According to an ML model of a learned potential, glassy La–Si–Ti–O (17.8 at.% La, 17.1 at.% Si, 1.5 at.% Ti and 63.7 at.% O) has a specific mass of 4.6 g/cm^3.
According to an ML model of a learned potential, glassy SbSeS (atomic ratio Sb:Se:S = 16:61:23) has a specific mass of 4.2 g/cm^3.
At the ML model of a learned potential level, glassy Si–Sr–Al–O (18.5 at.% Si, 14.9 at.% Sr, 5.9 at.% Al and 60.7 at.% O) shows a specific mass of 3.3 g/cm^3.
According to an ML model of a learned potential, glassy Si–Ti–Mg–O (29.4 at.% Si, 3 at.% Ti, 1.4 at.% Mg and 66.2 at.% O) has a specific mass of 2.2 g/cm^3.
At the ML model of a learned potential level, glassy GaSiTeSeS (atomic ratio Ga:Si:Te:Se:S = 8:17:44:9:22) shows a specific mass of 4.0 g/cm^3.
At the ML model of a learned potential level, amorphous As62Ti38 oxynitride with 32% N shows a specific mass of 4.3 g/cm^3.
According to an ML model of a learned potential, glassy GeSiTeSe (atomic ratio Ge:Si:Te:Se = 11:25:52:12) has a specific mass of 4.3 g/cm^3.
According to an ML model of a learned potential, amorphous Sc58Al42 oxide has a specific mass of 3.5 g/cm^3.